We used a machine-learned model to estimate what the named method would give for every value below; these are not calculations or measurements. Some random noise has been added.

The estimated HSE06 prediction for the association energy (energy released on pairing, with all species neutral) of the Ti-on-Ga substitution next to a single Ag atom replacing Ga in wurtzite GaN is about 3.1 eV.
Our estimated HSE06 estimate of the binding energy (separated minus paired, all defects neutral) for the centre in bulk 2H-MoS2 resulting from the capture of Ag at an interstitial site by the S vacancy is 2.5 eV.
Estimated HSE06 puts the pair binding energy (neutral charge states, negative if unbound) for Ba on the Sc sublattice adjacent to an empty O lattice site in bixbyite Sc2O3 at 4.9 eV.
Our estimated HSE06 estimate of the pairwise binding energy for a single Cu interstitial as a nearest neighbour of an extra Pd atom between lattice sites in cuprite Cu2O (remark: all defects neutral) is 1.0 eV.
Estimated HSE06 puts the binding energy (neutral pair relative to its separate neutral parts, positive if bound) for a single H atom replacing O adjacent to a single Hf vacancy in hafnon, HfSiO4 at about 4.9 eV.
In this work, the association energy (energy released on pairing, with all species neutral) for a defect pair in La2O3 (P-3m1) with Cu at an interstitial site next to the W interstitial at the estimated HSE06 level is 0.6 eV.
